Estimated by a model fitted to DFT

HfO2 (space group Pca21), P on Hf's site next to interstitial O | surrogate HSE06 (remark: shallow levels aren't counted) | (1−/3−) charge transition level above the VBM 4.5 eV
α-Al2O3 (space group R-3c), Be on Al's site next to Sn on Al's site | ML-estimated HSE06 | E_bind (positive = bound) for Fermi level at the valence band maximum -0.42 eV
zinc-blende GaP (space group F-43m, No. 216), Sn_Ga-Sn_Ga pair | estimated HSE06 (remark: shallow levels aren't counted) | (2+/1+) charge transition level above the VBM 2.23 eV
monoclinic O2Zr (space group P21/c, No. 14), As_O-Sc_Zr pair | ML-HSE06 | E_bind (positive = bound) for As_O[1+] + Sc_Zr[1−] ⇌ (As_O–Sc_Zr)[0] 0.58 eV
bixbyite In2O3 (space group Ia-3, No. 206), migration of the Ta interstitial, q=+2 | ML-estimated r2SCAN | migration barrier 1.72 eV
4H-CSi, Ba_C-C_Si pair | ML-HSE06 (remark: shallow levels aren't counted) | (2+/1+) charge transition level above the VBM 0.88 eV
low quartz (O2Si), Ga_Si-N_i pair | ML-HSE06 | E_bind (positive = bound) for neutral defects 3.05 eV
cubic AsGa, Si_Ga-Te_As pair | ML-predicted HSE06 | E_bind (positive = bound) for neutral defects -0.25 eV
beta-Ga2O3, Li_Ga-O_i pair | surrogate HSE06 | E_bind (positive = bound) for Fermi level at the host's own trapped hole's level 1.68 eV
HfZrO4 (space group Pc), Be on Zr's site next to interstitial Hf, an ordered alloy | ML-estimated HSE06 | E_bind (positive = bound) for Be_Zr[1−] + Hf_i[4+] ⇌ (Be_Zr–Hf_i)[3+] 2.53 eV
wurtzite GaN (space group P63mc), In on Ga's site next to interstitial Cu | surrogate HSE06 | E_bind (positive = bound) for In_Ga[0] + Cu_i[1−] ⇌ (In_Ga–Cu_i)[1−] 0.18 eV
diamond cubic Si, Bi_Si-Mn_i pair | surrogate HSE06 | E_bind (positive = bound) for Bi_Si[1+] + Mn_i[1+] ⇌ (Bi_Si–Mn_i)[2+] -0.16 eV
rutile (O2Ti), I_O-N_O pair | estimated HSE06 | E_bind (positive = bound) for I_O[1+] + N_O[1−] ⇌ (I_O–N_O)[0] 0.14 eV
diamond-cubic Ge (space group Fd-3m), C on Ge's site next to I on Ge's site | estimated HSE06 | E_bind (positive = bound) for neutral defects 0.82 eV
zinc-blende GeSi, Mn_Si-V_Ge pair, chemically ordered alloy | ML-estimated HSE06 (remark: shallow levels aren't counted) | (2−/3−) charge transition level above the VBM 1.07 eV
w-AlN, Mn_Al-C_i pair | ML-predicted HSE06 (remark: shallow levels aren't counted) | (1+/0) charge transition level above the VBM 2.11 eV
HfSiO4 (space group I41/amd), Ag on Hf's site next to Ta on Si's site | surrogate HSE06 | E_bind (positive = bound) for neutral defects 5.7 eV
α-OSn, K_Sn-Cu_i pair | estimated HSE06 | E_bind (positive = bound) for neutral defects 0.97 eV
sinoite (N2OSi2), Mg_Si-K_i pair | surrogate HSE06 (remark: shallow levels aren't counted) | (1+/0) charge transition level above the VBM 0.84 eV
zinc-blende InP (space group F-43m), Hf on In's site next to Lu on In's site | ML-predicted HSE06 | E_bind (positive = bound) for Hf_In[1+] + Lu_In[0] ⇌ (Hf_In–Lu_In)[1+] 0 eV
h-BN, Be_B-Sb_B pair | ML-HSE06 | E_bind (positive = bound) for Fermi level at the valence band maximum 1.35 eV
GaInO4Zn (space group P2/m, No. 10), La_In-F_i pair, chemically ordered alloy | ML-HSE06 | E_bind (positive = bound) for La_In[0] + F_i[0] ⇌ (La_In–F_i)[0] 0.61 eV
diamond (C), Se_C-Si_C pair | estimated HSE06 (remark: shallow levels aren't counted) | (1+/0) charge transition level below the CBM 2.04 eV
zinc-blende CdTe (space group F-43m, No. 216), migration of the Cr interstitial, q=+2 | ML-estimated HSE06 | migration barrier 0.64 eV
wurtzite ZnO (space group P63mc), Cu on Zn's site next to Zr on Zn's site | ML-HSE06 | E_bind (positive = bound) for Cu_Zn[0] + Zr_Zn[2+] ⇌ (Cu_Zn–Zr_Zn)[2+] 0.15 eV
C-type O3Y2, Ge_Y-S_O pair | surrogate HSE06 (remark: shallow levels aren't counted) | (3+/1+) charge transition level below the CBM 4.12 eV